Estimates for ideal, clean interfaces

Task: estimate the estimated r²SCAN+rVV10 result for a film of Mo(110) on CaCO3(10−14) (remark: this method failed a lab check: a work of adhesion's change between two substrates).
Answer: work of separation 0.99 J/m^2

Task: estimate the estimated r²SCAN+rVV10 result for a cubic CoSi2(111)/hexagonal BaAgP(0001) junction (remark: this method failed a lab check: work of separation).
Answer: work of separation 0.96 J/m^2

Task: estimate the estimated r²SCAN+rVV10 result for a CsCl-type TbMg(100)/tetragonal Sn(101) junction.
Answer: work of separation 2.45 J/m^2

Q: What does estimated r²SCAN+rVV10 give for a hexagonal Mg(10-10)/kesterite-type Cu2ZnSnS4(100) junction (remark: this method failed a lab check: work of separation)?
A: The work of separation is 1.4 J/m^2.

Q: What does estimated r²SCAN+rVV10 give for a body-centered cubic Mo(110)/cubic Rb2Te(110) junction (remark: this method failed a lab check: work of separation)?
A: The work of separation is 0.96 J/m^2.

Q: What does estimated r²SCAN+rVV10 give for Pd(111) on ZrC(001) (rock salt structure) (remark: this method has passed no lab check, and failed one on pairs that react)?
A: The work of separation is 3.17 J/m^2.

Task: estimate the estimated r²SCAN+rVV10 result for a tetragonal SnO(001)/hexagonal LaSeF(10-10) junction.
Answer: work of separation 0.32 J/m^2

Q: What does estimated r²SCAN+rVV10 give for a face-centered cubic Al(111)/cubic AlP(110) junction (remark: this method failed a lab check: work of separation)?
A: The work of separation is 0.96 J/m^2.